README: all listed values are machine-learned estimates of what the stated method would give and should not be cited as calculations or measurements. Some random noise has been added.

Modelling Pd (111) bonded to Ta2C (01-12) with a sheet density of 1.2e15 fluorine atoms per cm² in between (remark: this method has passed no lab check, and failed one on pairs that react) with surrogate r2SCAN+rVV10, one finds that the interfacial work of separation (both surfaces relaxed, impurity retained by the one that binds it more strongly) is 0.3 J/m².
Within surrogate r2SCAN+rVV10, the relaxed work of separation (impurity left on the energetically preferred surface) for a film of Ru (0001) on PdCoO2 (01-12) with boron at 4.4 atoms per nm² at the interface (remark: this method has passed no lab check, and failed one on pairs that react) comes to 3.1 J/m².
For B-ended ZrB2 (0001) covered first with fluorine at a coverage of 0.58 ML and then with Sn (100) (remark: this method has passed no lab check, and failed one on pairs that react), the surrogate r2SCAN+rVV10 work of separation (relaxed separated slabs minus the joined interface, per unit area, with the impurity on its preferred side) is about 2.1 J/m².
System: Cu (111)/NiGe (011) with oxygen at 1/4 monolayer coverage between film and substrate (remark: not checked against measurements); functional: surrogate DFT-r2SCAN; relaxed interfacial work of separation: 1.7 J/m².
For an overlayer of Pb (001) on TaSi2 (11-21) with 1 ML of silicon at the buried interface (remark: not checked against measurements), the relaxed work of separation expected from surrogate DFT-r2SCAN is about 0.7 J/m².
The surrogate DFT-r2SCAN result for the work of separation (relaxed separated slabs minus the joined interface, per unit area, with the impurity on its preferred side) of the Sb (0001)/Sc2O3 (110) boundary decorated with silicon at an areal density of 5.1 nm^-2 (remark: not checked against measurements) is about 0.3 J/m².
The surrogate r2SCAN+rVV10 prediction for the relaxed work of separation (cost per unit area of detaching the film, with the impurity on the more favourable face) of the Sn (100)/polar orthorhombic hafnia-type ZrO2 (210) interface with an amount of sulfur equivalent to 1.00 ML (remark: this method failed a lab check: a work of adhesion's change between two substrates) is 0.7 J/m².
Method: surrogate r2SCAN+rVV10; property: relaxed work of separation (impurity left on the energetically preferred surface); structure: baddeleyite-type HfO2 (001) coated with Ag (111), with fluorine at a coverage of 0.40 ML at the boundary (remark: this method failed a lab check: a work of adhesion's change between two substrates); value: 1.67 J/m².
Next is the Sr (111)/Al-ended Ti2AlC (0001) interface with an amount of zirconium equivalent to 1.29 ML (remark: this method has passed no lab check, and failed one on pairs that react), where surrogate r2SCAN+rVV10 puts the relaxed separation work at 1.6 J/m².
What does surrogate DFT-r2SCAN give for the work of separation after relaxation of a film of Rh (111) on OsO2 (101) with chlorine at an areal density of 8.2 nm^-2 at the interface (remark: not checked against measurements)? 0.52 J/m².
This section concerns Ag (001)/WSi2 (001) with magnesium at 2.2 atoms per nm² between film and substrate (remark: this method has passed no lab check, and failed one on pairs that react), whose work of separation after relaxation in surrogate r2SCAN+rVV10 is 2.3 J/m².
Density functional theory with surrogate r2SCAN+rVV10 puts the relaxed work of separation for Pt (001) deposited over 1.0e15 atoms/cm² of nitrogen on C54-type TiSi2 (001) (remark: this method has passed no lab check, and failed one on pairs that react) at 2.48 J/m².
